Estimates, from a fitted model

For each compound: ML-estimated band gap energy [eV]; ML-estimated thermal conductivity k [W/(m K)]
monoclinic Dy₄TiSe₃.₉₉S₀.₀₁O₄ (C2/m): 0.24 1.64
Sr2Sn0.92Nb0.08O4: 4.47 2.49
Sc0.6Fe0.4N (P63mc): 1.06 10.9
Be₁.₈Zn₁.₂N₂: 3.42 11.1
LiLuCs₂Cl₆: 7.79 0.78
Ba₀.₇₅Ca₀.₂₅Mg₂Sb₂: 1.02 2.50
Cs3Bi0.66Sb1.34Br9: 2.40 0.258
Ga₀.₃₂In₁.₆₈Se₃: 1.93 1.00
HgIBr₀.₄Cl₀.₆: 2.82 0.338
Ba2EuTaO6 (Fm-3m): 3.81 3.07
CdSiN2: 3.15 14.3
NaBa₄CuS₁₀C₂: 2.35 0.76
Sr₀.₈Ba₀.₂O: 4.92 2.80
GaAs₀.₉₅Bi₀.₀₅: 1.08 13.9
Bi2GePbS6: 1.35 0.55
Al2Cr4Sn2Se11: 0.90 1.05
SnTl₂H₂S₆: 2.02 0.70
Rb₀.₀₆Cs₁.₉₄CdGe₃S₈: 3.15 0.73
CeSiS₂N: 2.52 2.58
Cs2CuCl3.35Br0.65: 2.00 0.65
Nd2S2Se (P-3m1): 2.70 2.83
Na₅In₂.₉₅Al₀.₀₅Se₇: 2.49 1.17
RuScLa₂O₆: 1.00 3.03
In₂Sr₃P₄: 1.36 2.12
Cd₂V₂Tl₃TaO₁₁: 2.65 1.12
Mn₂Se₃O₈: 3.87 2.16
FeCu₀.₉₂Ni₀.₀₈O₂: 1.31 6.0
Sr3Pd2N7F2: 1.56 3.63
Mg₄In₂Te₂Se₅: 2.38 1.55
BiInS₃: 1.39 0.82
In₅Sn₀.₉₄Ge₀.₀₆Sb₃Te: 0.21 1.78
Ti(PO4)I: 1.83 2.56